Estimates from a network trained on simulations for possibly hypothetical materials:

- Ge1 Hf1 Te1(001) slab in P4/nmm, No. 129: ML-r2SCAN tensile surface stress averaged over directions 0.53 N/m